ML-DFT-r2SCAN predicts that aluminum containing dissolved sodium at 750 kelvin has a ΔG_seg (bulk → GB) of -0.77 eV.

ML-r2SCAN+U gives the BeTcO3(011) surface (#62) a surface energy per unit area of 1.60 J m⁻².

ML-DFT-r2SCAN gives Si–Y–O–N glass (20.6 at.% Si, 18.2 at.% Y, 46.5 at.% O and 14.7 at.% N) (remark: a learned potential made the glass) an energy of formation per atom of -2.87 eV atom⁻¹.

ML-DFT-HSE06 gives Li2Ta2OSF8 (P21) an estimated energy band gap of 4.67 eV.

ML-DFT-r2SCAN predicts that Na2SnTe4 (#62) has a B0 of 17.1 GPa.

ML-DFT-r2SCAN predicts that Zr3NiCu2 (#65) has a ħω_p of 3.64 eV.

ML-DFT-r2SCAN gives Lu3Ga5NiPd7W (#2) a shear modulus of 45.0 GPa.

an ML model of a dielectric-dependent hybrid + spin-orbit coupling gives KNbO3/AgTaO3, pseudomorphic on Ba0.5Pb0.5TiO3(001) (remark: this method failed a lab check) a valence band offset ΔEv (positive if lower in AgTaO3) of -0.46 eV.

ML-r2SCAN on a learned potential's paths gives Ag_i diffusion in Sc3In3Ag4GeS13 (#173) (ion charge: 1, path: the easiest) a migration barrier of 0.28 eV.

ML-HSEsol gives Cs2SnAs2 (#72) (remark: without LO-TO splitting) a highest-frequency Γ mode without LO–TO splitting of 236 1/cm.

ML-r2SCAN+U predicts that NiSO4 (#63) (calculated at 300 K) has an isotope-pure lattice thermal conductivity (LTC) of 10.6 W/(m·K).

ML-DFT-HSE06 gives the YMgLaSe4(011) surface (#74) (from the bulk band edges) an ionization energy of 5.28 eV.

ML-r2SCAN+rVV10 with HSE06 band edges predicts that the Hf(0001)–ilmenite-structured ZnTiO3(10−14) interface has a ΦBn of 0.83 eV.

ML-DFT-r2SCAN gives In6GaSnO12 (R-3) (remark: without LO-TO splitting) a highest-frequency Γ mode without LO–TO splitting of 609 1/cm.

ML-DFT-r2SCAN predicts that Ba2TaO3P (#71) has a hole effective mass mp* of 0.312 m₀.

ML-r2SCAN+rVV10 predicts that Ti–Y–O glass (28.8 at.% Ti, 5.5 at.% Y and 65.8 at.% O) (remark: a learned potential made the glass) has a density of 4.19 g cm⁻³.